Task: estimate the ML-r2SCAN result for NaBaP3O6N3H3 (C2/m) (remark: without LO-TO splitting).
Answer: highest-frequency Γ mode without LO–TO splitting 3535 cm-1

Task: estimate the ML-HSE06 result for Sr2Hf7O16 (R-3) (remark: without LO-TO splitting).
Answer: highest-frequency Γ mode without LO–TO splitting 792 cm-1

Q: What does ML-r2SCAN give for BaMgZnTe3 (Cmcm) (remark: without LO-TO splitting)?
A: The highest-frequency Γ mode without LO–TO splitting is 224 cm-1.

Task: estimate the ML-r2SCAN+rVV10 result for La15TlSb3RhS14 (R-3m) (remark: without LO-TO splitting).
Answer: highest-frequency Γ mode without LO–TO splitting 268 cm-1

Task: estimate the ML-r2SCAN+rVV10 result for Rb3Mg12VSe13S3 (P3m1) (remark: without LO-TO splitting).
Answer: highest-frequency Γ mode without LO–TO splitting 399 cm-1

Task: estimate the ML-r2SCAN+rVV10 result for Ag2SiSnTe4 (Pmc21) (remark: without LO-TO splitting).
Answer: highest-frequency Γ mode without LO–TO splitting 370 cm-1

Q: What does ML-r2SCAN0 give for Sr2GeO4 (strontium orthogermanate) (P21) (remark: without LO-TO splitting)?
A: The highest-frequency Γ mode without LO–TO splitting is 827 cm-1.

Q: What does ML-r2SCAN+U give for CrNiSnO4 (I-4m2) (remark: without LO-TO splitting)?
A: The highest-frequency Γ mode without LO–TO splitting is 675 cm-1.

Q: What does ML-r2SCAN give for Hf3Ta4Ti2Nb6O25 (R-3m) (remark: without LO-TO splitting)?
A: The highest-frequency Γ mode without LO–TO splitting is 805 cm-1.

Task: estimate the ML-r2SCAN result for Ca2MgAl6O12 (P3m1) (remark: without LO-TO splitting).
Answer: highest-frequency Γ mode without LO–TO splitting 886 cm-1

Task: estimate the ML-r2SCAN+U+rVV10 result for FeF2 (ferrous fluoride) (C2/m) (remark: without LO-TO splitting).
Answer: highest-frequency Γ mode without LO–TO splitting 482 cm-1

Task: estimate the ML-r2SCAN result for CaMo2O4(AsO4)2 (P21/c) (remark: without LO-TO splitting).
Answer: highest-frequency Γ mode without LO–TO splitting 1021 cm-1